Estimates, from a fitted model

Sample: chalcopyrite BeGeP2. Known ML-estimated lattice parameter c: 0.961 nm. AsH12Zr6ON3 (space group R3m) is characterized by a room-temperature ML-estimated lattice constant c of 1.72 nm.